Estimates, from a fitted model

Columns: ML-estimated Debye temperature θ_D [K]; ML-estimated tensile modulus [gigapascals]; ML-estimated thermal conductivity [W/(m K)]
Si0.06Ge0.94: 371 120 15.3
Al3B12Mn6Si2: 812 340 13.7
NbRuSi: 365 290 6.9
HoKS4Si: 244 41 1.45
Zr5Ge2.8Mg0.2: 367 190 10.0
Sr2Cr3(BO)2: 417 160 4.90
CrO11Rb3Sn6: 243 52 1.58
I2Mo3Si3: 282 100 10.7
Co3Sr: 251 80 13.4
Tm0.1365Ir0.7735Se2: 258 130 2.29
AsCCsS: 127 14 1.20
Pd2Ta5Tb3: 222 120 13.1
NaSbGe2O6: 354 77 2.09
BaF10Fe3MgSb: 343 76 1.33
Os4YZr12: 260 110 5.9
Mn2Hg3Ag6Cl16: 129 19 0.396
SrCu2As1.6Sb0.4: 227 68 12.5
Rh0.9Ru0.1 (Fm-3m): 463 370 97
S4N: 194 16 2.87
NiPd3: 311 170 84
La0.71Y0.29Cu2 (P6/mmm): 203 53 21.4
As2Cs2Ga: 140 22 0.87
GeNb4Pt: 355 260 10.8
LiMnP (P4/nmm): 407 90 7.3
Zr2Fe0.44Ni0.56 (I4/mcm): 231 76 7.1
C4Ge3Ni3Sr2: 356 130 13.2
Bi5Ga4Sr5: 172 54 1.20
ZrSe: 354 160 6.3
Sr2MnRb2P2O2 (I4/mmm): 233 59 1.64
Al5Ca12Rh4: 282 57 6.1
GaHf2RuZr: 271 170 10.4
Sr0.0464Ir0.5336Rh0.36Se2 (Pa-3): 256 120 2.87